Machine-learning estimates, not calculations

## θ-Al2O3 (space group C2/m), Cd on Al's site next to interstitial Al
ML-DFT-HSE06 results
remark: shallow levels aren't counted
trap level E$_{t}$ − E$_{v}$ (2+/0): 5.15 eV

## ferroelectric orthorhombic HfO$_{2}$, complex of aluminum on the hafnium site and molybdenum on the hafnium site
ML-estimated DFT-HSE06 results
remark: shallow levels aren't counted
trap level E$_{t}$ − E$_{v}$ (2−/3−): 5.29 eV